Ga2Ag2TeS3(110) surface (#5) / ML-r²SCAN+rVV10 / surface energy σ: 0.5 J/m^2
Ti2Hf4Sb2As(22-1) surface (#15) / ML-PBEsol / surface energy σ: 1.6 J/m^2
CdCa2S3(131) surface (#12) / ML-r2SCAN / surface energy σ: 0.5 J/m^2
CuZn2PSe4 (I-4), (100) surface / ML-r2SCAN / surface energy σ: 0.5 J/m^2
Hf2C(110) surface (#136) / ML-r2SCAN / surface energy σ: 2.4 J/m^2
Mo2MgN4(10-18) surface (#194) / ML-r2SCAN / surface energy σ: 1.3 J/m^2
Al4PtGe5(011) surface (#63) / ML-r2SCAN / surface energy σ: 0.9 J/m^2
TaMgCsO4(101) surface (#82) / ML-r2SCAN / surface energy σ: 0.6 J/m^2